compound, space group, method, static index of refraction (electronic only)
Rb2 Si1 Te4, "C2/m, no. 12", ML-r2SCAN+rVV10 shifted to the HSE06 gap, 2.5
Ti4H10N4O6, P21/c, ML-r2SCAN+rVV10 shifted to the HSE06 gap, 2.0